ML estimates (not first-principles results).

Calculations on MnPd3Cu2 (P4/mmm) with ML-r²SCAN yield a sunlight absorbed by an opaque piece of 37.1 %.
With ML-r²SCAN, we obtain for ScCo3Ti2 (P6/mmm) an elastic constant (C44) of 49.6 GPa.
Calculations on ordered Cd0.5Hg0.5S (Cm) with ML-r2SCAN shifted to the HSE06 gap yield an onset of direct absorption at 1 per μm of 1.25 eV.
With ML-r2SCAN+SOC, we obtain for H12 O5 Si8 (P-1) a valence spin splitting coefficient α of 0.0000 eV Å.
With ML-r²SCAN, we obtain for SrGdAg11SbPt5 (Cm) a unscreened plasma energy of free electrons of 3.52 eV.
Calculations on Ca3 Ni7 Ti4 (C2/m) with ML-r²SCAN yield a resistivity times mean free path along best axis of 15.7 ×10⁻¹⁶ Ω m².
With ML-r²SCAN, we obtain for Al2Ag4Ga3Sn (P-4m2) a reflectance (650 nm) of 76.9 %.
With ML-r²SCAN, we obtain for K3 O6 Sb2 Y1 (R3m) a cohesive energy of 4.55 eV/atom.